Machine-learning estimates, not calculations

surrogate HSE06 predicts that Li on Si's site next to Se on N's site in β-Si3N4 [P63/m] (remark: shallow levels aren't counted) has a charge-state transition level (-1/0) under the CBM of 3.97 eV.
estimated HSE06 gives the Y–O complex (Y_{Al}–O_{N}) in aluminum nitride AlN (remark: shallow levels aren't counted) a charge-state transition level (-1/0) under the CBM of 0.65 eV.
estimated HSE06 gives the Fe–Se complex (Fe_{i}–Se_{S}) in 2H-MoS2 [P63/mmc] (remark: shallow levels aren't counted) a charge-state transition level (+1/+2) under the CBM of 1.06 eV.
estimated HSE06 predicts that the C–Si complex (C_{i}–Si_{O}) in beta-Ga2O3 (remark: shallow levels aren't counted) has a charge-state transition level (0/+1) under the CBM of 1.45 eV.
ML-predicted HSE06 predicts that As on Si's site next to a vacancy of N in Si2N2O [Cmc21] (remark: shallow levels aren't counted) has a charge-state transition level (+1/+2) under the CBM of 5.01 eV.
ML-estimated HSE06 gives the Mg–Bi complex (Mg_{C}–Bi_{Si}) in 3C-SiC [F-43m] (remark: shallow levels aren't counted) a charge-state transition level (0/+1) under the CBM of 1.22 eV.
ML-HSE06 predicts that the Sn–Hf complex (Sn_{Sc}–Hf_{Sc}) in cubic Sc2O3 (remark: shallow levels aren't counted) has a charge-state transition level (-2/0) under the CBM of 0.31 eV.
ML-predicted HSE06 gives the F–Zn complex (F_{i}–Zn_{Si}) in quartz (SiO2) [P3221] (remark: shallow levels aren't counted) a charge-state transition level (-3/-2) under the CBM of 3.54 eV.
ML-predicted HSE06 predicts that La on In's site next to a vacancy of Ga in InGaZnO4 [P2/m] (an ordered alloy) (remark: shallow levels aren't counted) has a charge-state transition level (0/+1) under the CBM of 2.19 eV.
estimated HSE06 predicts that the N–F complex (N_{i}–F_{O}) in α-Al2O3 [R-3c] (remark: shallow levels aren't counted) has a charge-state transition level (0/+1) under the CBM of 5.23 eV.
ML-predicted HSE06 predicts that Pt on Ge's site next to Sc on Ge's site in zinc-blende SiGe [F-43m] (an ordered alloy) (remark: shallow levels aren't counted) has a charge-state transition level (-1/0) under the CBM of 0.76 eV.
ML-HSE06 predicts that the O–vacancy complex (O_{i}–V_{Zr}) in monoclinic ordered Hf0.5Zr0.5O2 [Pc] (alloy in an ordered configuration) (remark: shallow levels aren't counted) has a charge-state transition level (-4/-2) under the CBM of 3.3 eV.
surrogate HSE06 predicts that the C–Fe complex (C_{i}–Fe_{Hf}) in monoclinic HfO2 (remark: shallow levels aren't counted) has a charge-state transition level (-1/+2) under the CBM of 2.22 eV.
ML-HSE06 predicts that the La–Ge complex (La_{In}–Ge_{In}) in bixbyite In2O3 [Ia-3] (remark: shallow levels aren't counted) has a charge-state transition level (+1/+2) under the CBM of 2.34 eV.
ML-predicted HSE06 gives the Sc–Al complex (Sc_{W}–Al_{W}) in 2H-WSe2 (remark: shallow levels aren't counted) a charge-state transition level (-1/0) under the CBM of 1.1 eV.
estimated HSE06 gives the Zn–Zn complex (Zn_{Zr}–Zn_{Zr}) in monoclinic ZrO2 [P21/c] (remark: shallow levels aren't counted) a charge-state transition level (0/+1) under the CBM of 4.86 eV.